{"compound": "Pd2In5ScMg (11-20) surface", "space_group": "R-3m", "method": "ML-DFT-r2SCAN", "mean of the two principal surface stresses (tension positive) [N/m]": 1.13}
{"compound": "ZrFe2Si2", "space_group": "Pbcm", "system": "(010) surface", "method": "ML-DFT-r2SCAN", "mean of the two principal surface stresses (tension positive) [N/m]": 1.41}
{"compound": "RuNiTm2 (100) surface", "space_group": "P4/mmm", "method": "ML-DFT-r2SCAN", "mean of the two principal surface stresses (tension positive) [N/m]": 0.71}
{"compound": "InZnBa6 (118) surface", "space_group": "I4/mmm", "method": "ML-DFT-r2SCAN", "mean of the two principal surface stresses (tension positive) [N/m]": 0.17}
{"compound": "Sc5RhBi3", "space_group": "P63/mcm", "system": "(11-20) surface", "method": "ML-DFT-r2SCAN", "mean of the two principal surface stresses (tension positive) [N/m]": 1.19}
{"compound": "RhInMg2O6 (10-1) surface", "space_group": "P21/c", "method": "ML-DFT-r2SCAN", "mean of the two principal surface stresses (tension positive) [N/m]": 1.19}
{"compound": "CaSr3Ge2 (010) surface", "space_group": "Ibam", "method": "ML-DFT-r2SCAN", "mean of the two principal surface stresses (tension positive) [N/m]": 0.58}
{"compound": "NbGaBa2O6 (10-14) surface", "space_group": "R-3m", "method": "ML-DFT-r2SCAN", "mean of the two principal surface stresses (tension positive) [N/m]": 0.65}
{"compound": "CrTaP (001) surface", "space_group": "Pnma", "method": "ML-DFT-r2SCAN", "mean of the two principal surface stresses (tension positive) [N/m]": 2.07}
{"compound": "BiAu2Dy5 (100) surface", "space_group": "I4/mcm", "method": "ML-DFT-r2SCAN", "mean of the two principal surface stresses (tension positive) [N/m]": 0.54}
{"compound": "AlPtO3 (121) surface", "space_group": "Imma", "method": "ML-DFT-r2SCAN", "mean of the two principal surface stresses (tension positive) [N/m]": 2.08}
{"compound": "ZnZr3Mg2K6Se12 (100) surface", "space_group": "Fddd", "method": "ML-r²SCAN+rVV10", "mean of the two principal surface stresses (tension positive) [N/m]": 0.21}